Estimates, from a fitted model

# ML-estimated band-gap energy [eV]; ML-estimated thermal conductivity [W/(cm K)]; ML-estimated formation enthalpy [eV/atom]
In2B(VO4)3: 2.93, 0.0395, -2.27
BaLiPSe₄: 2.61, 0.0109, -1.17
CuAlGe0.9Si0.1S4: 2.66, 0.0204, -0.78
Zn₀.₈₃Mg₀.₁₇Ga₂O₄: 4.58, 0.087, -2.24
Nd₃Sc₂Al₃O₁₂: 5.56, 0.0381, -3.75
C₀.₄N₁.₆: 4.62, 0.066, 0.64
Sr₂As₁.₆₃Bi₀.₃₇S₅: 1.82, 0.0068, -1.18
rubidium hafnium chloride: 5.25, 0.0088, -2.30
I₃O₁₃RbV₂: 2.25, 0.0110, -1.23
tristrontium diantimonide: 1.20, 0.0131, -1.14
CaMg₂BeSnSb₄: 0.46, 0.0160, -0.40
Ca1.3Sr0.7ScGaTe5: 0.90, 0.0074, -1.31
Y(AlO₂)₃: 7.12, 0.073, -3.61
Dy₃WO₆Cl₃: 3.56, 0.0160, -3.09
monoclinic Ba(BiO₂)₂ [C2/c, No. 15]: 3.03, 0.0156, -1.81
As₀.₈₅Lu₀.₁₅O: 3.16, 0.0292, -1.57
Al₂GeAg₂Se₆: 2.25, 0.0050, -0.63
Cr₁.₇₁O₃Ru₀.₂₉: 1.63, 0.089, -2.15
monoclinic SiAg₂Bi₂Se₆ [Cc, No. 9]: 1.06, 0.00300, -0.33
KLa0.6Tb0.4S2: 3.64, 0.0230, -2.15
As₀.₅₃P₀.₄₇: 0.16, 0.127, -0.03
InCuSi0.4Ge0.6S4 [I-4]: 2.38, 0.0159, -0.64
PbLa₀.₂Bi₀.₈O₂Br: 2.48, 0.0064, -1.49
BaOTeZn: 2.64, 0.0176, -1.87
BInSe₃: 1.98, 0.0152, -0.44
Ge₀.₉Si₀.₁O₂: 5.14, 0.080, -2.06
Sr₀.₅Ta₀.₉₅Sb₀.₀₅O₃: 3.68, 0.0250, -3.19
Cu2Si0.46Sn0.54S3: 1.46, 0.0160, -0.49
Bi₂Se₁.₃Te₁.₇: 0.23, 0.0108, -0.21
Be₂EuSb₂: 0.59, 0.066, -0.50
AgSc₀.₉₉Ga₀.₀₁Te₂: 0.81, 0.0095, -0.91
Cs₁₃Mn₂Sb₅Se₈S₈: 2.00, 0.00468, -1.08